Estimates, from a fitted model

# ML-estimated bandgap [electron volts]; ML-estimated formation enthalpy [eV/at.]; ML-estimated temperature of fusion [K]; ML-estimated bulk modulus [GPa]; ML-estimated highest phonon frequency [cm-1]
Ag1.2Cu0.8CdGeTe4 0.72, -0.21, 886, 46.5, 222
CuTa₂PS₁₀ 1.6, -0.64, 1014, 26.8, 610
Ca2CuOsO6 (space group P21/c) 0.36, -2.04, 1528, 153, 716
LaY₁₂.₇₅In₂.₂₅O₂₄ (lanthanum yttrium indium oxide) 5.1, -3.62, 2303, 148, 642
FeBr1.97I0.03 4.1, -0.84, 879, 21.1, 249
As₂S₂.₁Te₀.₉ 1.6, -0.13, 629, 18.5, 339
F2 6.1, -0.22, 78.0, 4.01, 1108
Ca₂BeIr₂O₇ (calcium beryllium iridium oxide) 0.31, -2.09, 1722, 165, 793
Ar₀.₉₆Cs₀.₀₄ 13.1, -1.07, 101, 2.92, 256
ErMg₂PSe₅ 2.0, -1.25, 1272, 47.6, 394
Eu₂ZnMnO₆ (europium zinc manganese oxide) 2.0, -2.70, 1807, 173, 647
FeH6Ir4S6 1.3, -0.27, 944, 66, 1581
RbSnSb (rubidium tin antimonide) 0.50, -0.39, 849, 24.3, 169
Cs₃Bi₁.₀₈Sb₀.₉₂Cl₉ 2.8, -1.60, 892, 15.3, 310
Al₃AsSe₃ 2.6, -0.96, 1499, 45.1, 415
PrTm₃S₆ (praseodymium thulium sulfide) 2.3, -2.35, 1894, 78, 343